# Learned estimates of DFT results for materials that may not exist

| formula | theory | remark | separation work [J m-2] |
|---|---|---|---|
| Pnma LaAsTe(001) on R-3m Bi2Te3(0001) | ML-r²SCAN+rVV10 | this method failed a lab check | 0.49 |
| Bi2Al4O9 (100) with a Pd (100) overlayer | ML-r²SCAN+rVV10 | this method failed a lab check | 0.96 |